Surrogate-model predictions

Crystal & Functional & Remark & Work of separation (WoS) [J/m2] \\
\hline
P63/mmc NiSb(10-10) on I41/amd TiO2(101) & surrogate r²SCAN+rVV10 & this method failed a lab check: work of separation & 0.36 \\
P-3m1 TiTe2(0001) on a Pmn2_1 Cu2MgSiSe4(010) substrate & surrogate r²SCAN+rVV10 & this method failed a lab check: work of separation & 0.33 \\